Read every value below as a machine-learned estimate of what the stated method would give, not as a calculation or measurement. Some random noise has been added.

For a system consisting of an interface holding a sheet density of 5.8e14 N atoms per cm² between Pb(001) and TiO2-ended cubic perovskite-type SrTiO3(001) (remark: this method failed a lab check: a work of adhesion's change between two substrates), the ML-estimated r2SCAN+rVV10 relaxed separation work is 0.69 J/m2.
Here the relaxed interfacial work of separation for Pt(001) on Y2Si2O7(110) (thortveitite structure) with an amount of O equivalent to 1.10 ML where the two meet (remark: this method failed a lab check: a work of adhesion's change between two substrates) is given by ML-estimated r2SCAN+rVV10 as 0.98 J/m².
This section concerns the W interstitial with the Ag interstitial as its nearest neighbour in germanium, whose neutral-state binding energy in ML-estimated HSE06 is 0.9 eV.
Evaluating the pair binding energy for substitutional Br on the Ge site adjacent to the Pd_Ge substitutional defect in SiGe, ordered as zinc blende (the real alloy is random) (remark: all defects neutral) with ML-estimated HSE06 gives 2.05 eV.
For a system consisting of a defect pair in monoclinic HfO2 with Re at a site normally held by Hf next to substitutional vanadium on the Hf site, the ML-estimated HSE06 neutral-pair binding energy is 4.3 eV.
For reference, the ML-estimated r2SCAN+rVV10 relaxed separation energy per unit area for the W(110)/S-ended Ti2SC(0001) (211 MAX structure) junction incorporating 1 ML of F (remark: this method has passed no lab check, and failed one on pairs that react) is 0.27 J/m2.
Property: relaxed work of separation (impurity left on the energetically preferred surface); system: a film of Ir(111) on delafossite-type PtCoO2(01-12) with Ti at a coverage of 0.58 ML at the interface (remark: not checked against measurements); ML-estimated r2SCAN value: 4.17 J/m².
For an extra Zn atom between lattice sites sitting between the V3Ge film and the Ge(110) surface (remark: an idealized interface), the segregation energy (energy change on moving the dopant from inside the semiconductor to its most stable interface site) at the ML-estimated r2SCAN level of theory is about -1.9 eV.
With exchange and correlation described by ML-estimated r2SCAN, the work of separation after relaxation for a layer of Ni(001) on a substrate of Pd-ended delafossite-type PdCoO2(0001) with 3.1e14 O atoms per square centimetre sandwiched between them (remark: not checked against measurements) is 3.1 J/m2.
The value we adopt for the ML-estimated HSE06 neutral complex binding energy of the Pt_i defect trapped at the W vacancy in bulk 2H-WSe2 is 3.4 eV.
Question: For the Ta(110)-on-YTaO4(010) (M′-fergusonite structure) interface carrying Mn at 9.3 atoms per nm² (remark: not checked against measurements), what is the relaxed separation work in ML-estimated r2SCAN? Answer: 1.13 J/m2.
Modelling the As_Ge substitutional defect in the interfacial region of TiSi2 (C54)/Ge(001) (remark: an idealized interface) with ML-estimated r2SCAN, one finds that the segregation energy (dopant energy at the best interface site minus that inside the semiconductor) is -1.4 eV.
Checked the ML-estimated r2SCAN minimum segregation energy (interface minus semiconductor interior, at the most favourable site) for a single Ag interstitial at the junction of La5Si3 and Si(001) (remark: an idealized interface) and got -2.1 eV.
Estimated binding energy (energy released when two neutral defects form a neutral pair) for a complex of Fe on the Ge sublattice and substitutional F on the Ge site at nearest-neighbour separation in SiGe, ordered as zinc blende (the real alloy is random) (ML-estimated HSE06): 1.34 eV.
With exchange and correlation described by ML-estimated r2SCAN, the work of separation after relaxation for the interface between Tl(0001) and Ti-ended Ti2AlC(0001) (211 MAX structure) containing 0.57 ML of C (remark: not checked against measurements) is 1.5 J/m2.
Note that the ML-estimated r2SCAN+rVV10 impurity-modified work of separation for the Na(110)/rhombohedral perovskite-type LaAlO3(11-20) junction incorporating 0.83 ML of Ti (remark: this method failed a lab check: a work of adhesion's change between two substrates) is about 0.7 J/m2.
For a system consisting of the Ag_i defect directly beside Mn at an interstitial site in ZnO (P63mc), the ML-estimated HSE06 binding energy (cost of moving the two defects far apart, all species neutral) is about 0.6 eV.
The ML-estimated HSE06 result for the binding energy (energy released when two neutral defects form a neutral pair) of F occupying one O site immediately neighbouring the Sb-on-O substitution in rutile SnO2 is 0.7 eV.
